Ba1 In8 Pd20 Y3(105) (I4/mmm) was studied in ML-r²SCAN, where its surface energy equals 1.16 J/m². Within ML-r2SCAN+rVV10, Pt3 Se2 Tl2(01-15) (R-3m) is found to have a surface energy of 0.70 J/m². The (10-10) surface of Li10Te5Se6S9 (P321) was studied in ML-r²SCAN, where its surface energy equals 0.25 J/m². Within ML-r²SCAN, the (101) surface of Ac(SiN2)F (P21) is found to have a surface energy of 1.10 J/m². Within ML-r²SCAN, Fe3 Pd13(013) (Amm2) is found to have a surface energy of 1.70 J/m². Within ML-r²SCAN, the (011) surface of La3Cu4P4 (Immm) is found to have a surface energy of 0.95 J/m². Within ML-r²SCAN, the (001) surface of CrB (Cmcm) is found to have a surface energy of 3.62 J/m². Within ML-r2SCAN+rVV10, the (101) surface of LiIn3GaAs3TeS (Imm2) is found to have a surface energy of 0.67 J/m².